Formula	Space group	Functional	Mean atomic volume [Å³/atom]
tetragonal PtNi<sub>8</sub>LaCa<sub>2</sub>	I4mm, No. 107	ML-r2SCAN	15.3
Li3V5O14	P-1	ML-r²SCAN+rVV10	11.4
rhombohedral PtLaH<sub>6</sub>	R-3m, No. 166	ML-r2SCAN	9.87
trigonal Al<sub>2</sub>Ni<sub>2</sub>MgFe	P-3m1, No. 164	ML-r2SCAN	12.8